Estimates, from a fitted model

Columns: ML-estimated Debye temperature [kelvin]; ML-estimated modulus of elasticity [GPa]; ML-estimated bulk modulus [GPa]
B1.97Co0.1Ti0.9: 1100, 539, 242
Nd2CoO4: 390, 168, 140
DyTiAl: 310, 104, 76
Hf0.97Ir0.03C: 550, 444, 248
Sr2CuTe0.05W0.95O6: 360, 151, 140
TiMn0.7Ir2.3B2: 410, 348, 282
Pt0.27Pd0.73: 270, 155, 222
Nb0.79Ti0.21: 260, 89, 152